Task: estimate the ML-r2SCAN meta-GGA result for a (113) slab of Sr2Be2Al4GeO12 (P-1).
Answer: ionization potential 6.15 eV

Q: What does ML-r2SCAN meta-GGA give for a neutral Ag vacancy defect in MnAgO3 (Pnma) (μ_Ag at the Ag-rich limit)?
A: The defect formation energy is 1.58 eV.

Q: What does ML-r2SCAN+rVV10 give for the (0001) surface of PbBi6Te10 (R-3m)?
A: The ionization potential is 5.54 eV.

Task: estimate the ML-r2SCAN+rVV10 result for LiIn(BrO3)4 (P-1).
Answer: shear modulus 17.3 GPa

Q: What does ML-r2SCAN with HSE06 band edges give for the W5Si3/Si(001) metal-semiconductor junction, with Ag segregated at the interface (remark: this method failed a lab check)?
A: The electron barrier is 0.57 eV.

Task: estimate the ML-r2SCAN+rVV10 with HSE06 band edges result for a cubic BP(110)/hexagonal MoS2(0001) stack, fit 2.
Answer: valence offset (film less substrate) -0.33 eV

Q: What does ML-r2SCAN+rVV10 give for Pm-3m LaSn3(110) on Fm-3m ThO2(110), fit 3 (remark: this method failed a lab check)?
A: The work of separation is 1.13 J/m².

Task: estimate the ML-r2SCAN meta-GGA result for Ca3Mg2Zr5Ag10F40 (P2_1).
Answer: electronic permittivity 2.54

Q: What does ML-GGA-PBEsol give for BaNiAlSi2 (P-6m2)?
A: The bulk modulus is 79 GPa.

Task: estimate the ML-r2SCAN+rVV10 with HSE06 band edges result for the Pd(001)/YOF(0001) interface.
Answer: electron barrier 3.67 eV

Q: What does ML-r2SCAN meta-GGA give for BaGe13Si17Tm (Pm)?
A: The plasma frequency is 1.77 eV.

Task: estimate the ML-r2SCAN+rVV10 result for a (10-10) slab of Au3Cu2Sb (P6_3/mmc).
Answer: work function 4.80 eV

Q: What does ML-r2SCAN+rVV10 with HSE06 band edges give for orthorhombic HfSi2(021) deposited on trigonal La2O3(0001) (remark: this method failed a lab check)?
A: The electron barrier is 1.84 eV.

Task: estimate the ML-r2SCAN+rVV10 result for Rb2AcPuMnTe5 (P-1) (remark: without LO-TO splitting).
Answer: top optical phonon 171 cm⁻¹

Q: What does ML-r2SCAN+rVV10 with HSE06 band edges give for the BiOBr monolayer/Cu(110) interface (remark: this method failed a lab check)?
A: The electron barrier is -0.58 eV.

Task: estimate the ML-r2SCAN meta-GGA result for the (130) surface of Ti2Zn2Ga (Cmmm).
Answer: work function 4.28 eV

Q: What does an ML model of a dielectric-dependent hybrid with spin–orbit coupling give for β-Al0.5In0.25Ga1.25O3/β-Al1.5Ga0.5O3 on β-Ga2O3(010) (remark: this method failed a lab check)?
A: The electron barrier from the first layer into the second is 1.24 eV.

Task: estimate the ML-HSE06 hybrid DFT result for Ga2SbP (I-42d).
Answer: electronic permittivity 11.4

Task: estimate the ML-r2SCAN+rVV10 result for Ba8AgP5 (P1) (at 300 K).
Answer: isotopically pure lattice thermal conductivity 0.92 W/(m K)

Task: estimate the ML-r2SCAN meta-GGA result for the (111) surface of LiIn2Zn4 (Fmmm).
Answer: work function 3.92 eV

Q: What does ML-r2SCAN+rVV10 give for cubic InSb(100) covered by hexagonal Ru7B3(0001) (remark: this method failed a lab check)?
A: The work of separation is 3.12 J/m².

Task: estimate the ML-r2SCAN+rVV10 with HSE06 band edges result for P4/mmm Ba2Nb5O9(001) on Pm-3m SrZrO3(100) (remark: this method failed a lab check).
Answer: electron barrier 1.31 eV

Q: What does ML-r2SCAN+rVV10 with HSE06 band edges give for L12 NbRh3(111) deposited on hexagonal AlN(10-10), fit 3 (remark: this method failed a lab check)?
A: The electron barrier is 3.06 eV.

Q: What does ML-r2SCAN meta-GGA give for a (11-3) slab of lead monosulfide (PbS) (P2_1/c)?
A: The ionization potential is 4.77 eV.

Q: What does ML-r2SCAN meta-GGA give for Ta8B11 (Cmcm)?
A: The predicted band gap is 0.00 eV.

Task: estimate the ML-r2SCAN meta-GGA result for Ba6IrAu (C2/m).
Answer: plasma frequency 1.99 eV

Task: estimate the ML-HSE06 with spin–orbit coupling result for Al0.9375Ga0.0625As0.375Sb0.625/In0.1875Al0.6875Ga0.125As on In0.9375Ga0.0625As(110) (remark: this method failed a lab check).
Answer: hole barrier from the first layer into the second 0.24 eV

Task: estimate the ML-rev-vdW-DF2 result for SiBrCl2 (C2/m).
Answer: energy of formation -1.06 eV per atom

Q: What does ML-HSE06 hybrid DFT give for a (110) slab of CoGe4N6 (Pnnm) (from the bulk band edges)?
A: The ionization potential is 6.35 eV.

Q: What does ML-r2SCAN+U give for Bi3ScO6 (Cmc2_1)?
A: The predicted band gap is 2.79 eV.

Task: estimate the ML-r2SCAN meta-GGA result for PbCd2F8 (I-42m).
Answer: energy of formation -2.27 eV per atom

Q: What does ML-r2SCAN+rVV10 give for Ag(111) on IrSi(010) (MnP structure) (remark: this method failed a lab check)?
A: The work of separation is 2.54 J/m².